Cs2Li2Ge3Sb2Se12 (C2/m, No. 12); ML-hybrid DFT (HSE06); estimated band gap 2.20 eV
face-centered cubic Ta, dilute P solute; ML-DFT (r2SCAN); E_sol relative to the pure solute element -0.68 eV
Ga3MoO6 (R-3, No. 148); ML-r2SCAN+U and HSE06; high-frequency dielectric constant ε∞ 4.31
La8Tc2Te2Cl3O20 (P21, No. 4); ML-DFT (r2SCAN); electron effective mass m* 16.6 m_0
Pr5B2C5 (P4/ncc); ML-DFT (r2SCAN); ΔEf -0.43 eV per atom
ZrRh3(100) [Pm-3m] on CaO(100) [Fm-3m]; ML-r2SCAN+rVV10 with HSE06 band edges (remark: this method failed a lab check); electron Schottky barrier 2.10 eV
LiSbSnTe3 (P3m1, No. 156); ML-r2SCAN+rVV10; ΔEf -0.43 eV per atom
ZnTa2S6 (P-31m, No. 162); ML-DFT (r2SCAN); mh 0.65 m_0
Cr8PaTiSn7As7O48 (C2, No. 5); ML-r2SCAN+U; mh 9.6 m_0
Cs2PdUO6 (Fm-3m), Pd and Cs on each other's sites, charge: 0; ML-DFT (r2SCAN); formation energy of a close antisite pair 4.44 eV
Bi3S (C2/c, No. 15); ML-DFT (r2SCAN); estimated band gap 0.00 eV
BaZrO3/YGaO3 heterojunction, coherently strained to (001)-oriented SrZrO3; an ML model of a dielectric-dependent hybrid with spin–orbit coupling (remark: this method failed a lab check); valence band offset (BaZrO3 relative to YGaO3) -0.39 eV